# Predictions of a model fitted to DFT for real and hypothetical materials

[ML-r²SCAN+rVV10 with HSE06 band edges] monolayer PtTe2 on graphite (remark: this method failed a lab check): electron barrier = 0.63 eV
[ML-r2SCAN] SrMg2Ga2N4 (Cm): static permittivity = 15.6